Estimates, from a fitted model

# ML-estimated band gap [electron volts]; ML-estimated ΔH_f [eV/atom]; ML-estimated thermal conductivity λ [W/(m K)]
FeZnW$_{3}$O$_{8}$, 1.2, -1.9, 4.0
KScSiSe4, 2.0, -1.3, 1.2
Al$_{0.3}$Ga$_{0.7}$P, 2.4, -0.60, 30
Ba0.18Sr1.82Ge, 0.8, -0.58, 0.73
Rb$_{3}$SH (Pnma, No. 62), 3.6, -0.8, 1.0
K$_{3}$NaGe$_{3}$Se$_{8}$, 2.3, -0.8, 0.75
Sn$_{0.8}$Pb$_{0.2}$I$_{2}$, 2.2, -0.50, 0.47
Ca$_{3.6}$Sm$_{0.4}$Bi$_{3}$, 0.36, -1.0, 0.8